Estimated by a model fitted to DFT

When Sn on Ga's site next to interstitial Mn in wurtzite GaN (P63mc) is calculated with surrogate HSE (remark: shallow levels aren't counted), the ε(3+/2+) − E_v is 1 eV.

When a Sr–P defect pair (Sr(Hf)–P(Hf)) in o-hafnium oxide (#29) is calculated with ML-predicted HSE (remark: shallow levels aren't counted), the ε(+/-) − E_v is 1.3 eV.

When a Cl–Cl defect pair (Cl(O)–Cl(O)) in bixbyite scandium oxide is calculated with surrogate HSE (remark: shallow levels aren't counted), the ε(0/-) − E_v is 5.53 eV.

We ran ML-predicted HSE on a Sn–Sn defect pair (Sn(Si)–Sn(C)) in 3C-silicon carbide (remark: shallow levels aren't counted) and found that its ε(2+/+) − E_v is 0.36 eV.

We ran ML-predicted HSE on Si on Ga's site next to interstitial vanadium (V, which isn't a vacancy) in InGaZnO4 (P2/m) (an ordered alloy) (remark: shallow levels aren't counted) and found that its ε(4+/3+) − E_v is 1.44 eV.

When Cu on La's site next to a vacancy of O in rhombohedral LaAlO3 (R-3c) is calculated with estimated HSE (remark: shallow levels aren't counted), the ε(+/0) − E_v is 1.45 eV.

When a K–La defect pair (K(i)–La(Zr)) in monoclinic zirconia (#14) is calculated with estimated HSE (remark: shallow levels aren't counted), the ε(+/0) − E_v is 0.6 eV.

When interstitial Be next to interstitial vanadium (V, which isn't a vacancy) in theta-Al2O3 (C2/m) is calculated with ML-HSE (remark: shallow levels aren't counted), the ε(+/0) − E_v is 5.38 eV.

We ran surrogate HSE on a N–S defect pair (N(i)–S(O)) in cubic indium oxide (remark: shallow levels aren't counted) and found that its ε(+/-) − E_v is 2.24 eV.

When a Ni–Al defect pair (Ni(i)–Al(Zn)) in cubic zinc telluride is calculated with estimated HSE (remark: shallow levels aren't counted), the ε(2+/+) − E_v is 0.13 eV.

We ran surrogate HSE on a Na–P defect pair (Na(i)–P(Si)) in diamond cubic silicon (#227) (remark: shallow levels aren't counted) and found that its ε(2+/0) − E_v is 0.84 eV.

When a Mn–Al defect pair (Mn(i)–Al(C)) in diamond (carbon) is calculated with ML-estimated HSE (remark: shallow levels aren't counted), the ε(2+/+) − E_v is 0.13 eV.

We ran ML-predicted HSE on a Te–Hf defect pair (Te(O)–Hf(Si)) in quartz (silica) (#154) (remark: shallow levels aren't counted) and found that its ε(0/-) − E_v is 7 eV.

When a vacancy–As defect pair (V(Si)–As(Si)) in β-silicon nitride is calculated with ML-estimated HSE (remark: shallow levels aren't counted), the ε(0/-) − E_v is 1.19 eV.

When a Li–C defect pair (Li(i)–C(Ga)) in β-gallium oxide (#12) is calculated with estimated HSE (remark: shallow levels aren't counted), the ε(2+/0) − E_v is 3.91 eV.

When a Na–Bi defect pair (Na(i)–Bi(Si)) in zinc-blende Si0.5Ge0.5 (ordered alloy) is calculated with ML-predicted HSE (remark: shallow levels aren't counted), the ε(2+/0) − E_v is 0.66 eV.

We ran ML-estimated HSE on P on Al's site next to a vacancy of Al in wurtzite AlN (P63mc) (remark: shallow levels aren't counted) and found that its ε(0/-) − E_v is 2.1 eV.

When a Zn–Ba defect pair (Zn(Ge)–Ba(Ge)) in α-quartz germanium dioxide is calculated with surrogate HSE (remark: shallow levels aren't counted), the ε(2+/+) − E_v is 0.85 eV.

When a Ga–B defect pair (Ga(Hf)–B(Hf)) in monoclinic ordered Hf0.5Zr0.5O2 (#7) (ordered alloy) is calculated with surrogate HSE (remark: shallow levels aren't counted), the ε(2-/4-) − E_v is 5.25 eV.

When Ag on Sn's site next to Lu on Sn's site in rutile SnO2 (P42/mnm) is calculated with estimated HSE (remark: shallow levels aren't counted), the ε(+/0) − E_v is 0.38 eV.

When a Ge–Ga defect pair (Ge(Y)–Ga(O)) in C-type yttrium oxide is calculated with ML-predicted HSE (remark: shallow levels aren't counted), the ε(-/2-) − E_v is 4.16 eV.

When a Mo–Fe defect pair (Mo(Hf)–Fe(Hf)) in hafnon (hafnium silicate) is calculated with estimated HSE (remark: shallow levels aren't counted), the ε(3-/4-) − E_v is 6.93 eV.

We ran estimated HSE on a Si–Re defect pair (Si(As)–Re(Ga)) in zinc-blende gallium arsenide (remark: shallow levels aren't counted) and found that its ε(+/0) − E_v is 0.63 eV.

We ran estimated HSE on a Si–C defect pair (Si(Zn)–C(S)) in zinc-blende ZnS (remark: shallow levels aren't counted) and found that its ε(2+/+) − E_v is 0.09 eV.

When a H–Zr defect pair (H(i)–Zr(Be)) in wurtzite beryllium oxide is calculated with ML-predicted HSE (remark: shallow levels aren't counted), the ε(-/3-) − E_v is 9.18 eV.

We ran estimated HSE on a Li–O defect pair (Li(i)–O(As)) in CuAu-I ordered In0.5Ga0.5As (#115) (ordered alloy) (remark: shallow levels aren't counted) and found that its ε(2+/0) − E_v is 0.44 eV.

We ran surrogate HSE on an O–Ge defect pair (O(Zn)–Ge(Zn)) in wurtzite zinc oxide (remark: shallow levels aren't counted) and found that its ε(2+/+) − E_v is 1.33 eV.